According to ML-r2SCAN meta-GGA, SrMgAuGa₂ (#44) has an imaginary part of the dielectric constant due to interband transitions at 3 eV of 11.9.

According to ML-r2SCAN meta-GGA, Sc6CuIn2 (P-62m) has an imaginary part of the dielectric constant due to interband transitions at 3 eV of 9.6.

According to ML-r2SCAN meta-GGA, Ba₂Pt₆ZnBi (#12) has an imaginary part of the dielectric constant due to interband transitions at 3 eV of 12.4.

According to ML-r2SCAN meta-GGA, Ta5ZrN6 (C2/m) has an imaginary part of the dielectric constant due to interband transitions at 3 eV of 3.23.

At the ML-r2SCAN meta-GGA level, Nd₂Au₄ZnAl₃ (#115) shows an imaginary part of the dielectric constant due to interband transitions at 3 eV of 8.2.

At the ML-r2SCAN meta-GGA level, Sn₆RuGe₂ (#189) shows an imaginary part of the dielectric constant due to interband transitions at 3 eV of 21.2.

At the ML-r2SCAN meta-GGA level, MgZr₂Pt (#51) shows an imaginary part of the dielectric constant due to interband transitions at 3 eV of 12.7.

According to ML-r2SCAN meta-GGA, ErAu2 (P3121) has an imaginary part of the dielectric constant due to interband transitions at 3 eV of 10.1.

According to ML-r2SCAN meta-GGA, Sc12Ni12SbRh3 (Pmna) has an imaginary part of the dielectric constant due to interband transitions at 3 eV of 13.0.

At the ML-r2SCAN meta-GGA level, Zr4AsN3 (P63/mmc) shows an imaginary part of the dielectric constant due to interband transitions at 3 eV of 5.96.

According to ML-r2SCAN meta-GGA, V₃W₅Cu₂ (#123) has an imaginary part of the dielectric constant due to interband transitions at 3 eV of 20.8.

According to ML-r2SCAN meta-GGA, Mg₂CaGa (#123) has an imaginary part of the dielectric constant due to interband transitions at 3 eV of 7.53.

According to ML-r2SCAN meta-GGA, Ba₃RuN (#63) has an imaginary part of the dielectric constant due to interband transitions at 3 eV of 6.67.

At the ML-r2SCAN+rVV10 level, SrCaAlNiBi₄Pt₂ (#129) shows an imaginary part of the dielectric constant due to interband transitions at 3 eV of 13.7.

According to ML-r2SCAN+rVV10, TaTi₂O₆ (#12) has an imaginary part of the dielectric constant due to interband transitions at 3 eV of 0.689.

At the ML-r2SCAN+rVV10 level, ZnTe₂ (#164) shows an imaginary part of the dielectric constant due to interband transitions at 3 eV of 6.36.

At the ML-r2SCAN meta-GGA level, In₂CuSn₃Ge₃ (#1) shows an imaginary part of the dielectric constant due to interband transitions at 3 eV of 16.0.

According to ML-r2SCAN meta-GGA, Mg₈AgZn₂ (#12) has an imaginary part of the dielectric constant due to interband transitions at 3 eV of 5.01.

According to ML-r2SCAN meta-GGA, Ca₂NAl₃ (#166) has an imaginary part of the dielectric constant due to interband transitions at 3 eV of 9.6.

According to ML-r2SCAN meta-GGA, NbCrAl (#63) has an imaginary part of the dielectric constant due to interband transitions at 3 eV of 20.0.

At the ML-r2SCAN meta-GGA level, VFeTlIr (Pmmm) shows an imaginary part of the dielectric constant due to interband transitions at 3 eV of 19.7.

At the ML-r2SCAN meta-GGA level, ScMn₂Pt₃ (#39) shows an imaginary part of the dielectric constant due to interband transitions at 3 eV of 15.9.

At the ML-r2SCAN meta-GGA level, Cu₈Si₂PtS₁₁ (#215) shows an imaginary part of the dielectric constant due to interband transitions at 3 eV of 3.49.

At the ML-r2SCAN meta-GGA level, Ti₃GaTc₂Ge₂ (#127) shows an imaginary part of the dielectric constant due to interband transitions at 3 eV of 20.4.